NiTe6V3 [No. 160] was studied in ML-DFT (PBEsol), where its predicted band gap Eg equals 0.00 eV.
Within ML-DFT (r2SCAN), As8BiC8Cu16Y7 [No. 63] is found to have a predicted band gap Eg of 0.00 eV.
Within ML-DFT (r2SCAN), C4Co2Ni2SbTb4 [No. 131] (remark: 4f levels left out) is found to have a predicted band gap Eg of 0.00 eV.
Within ML-DFT (r2SCAN), La8RuZn2 [No. 12] is found to have a predicted band gap Eg of 0.00 eV.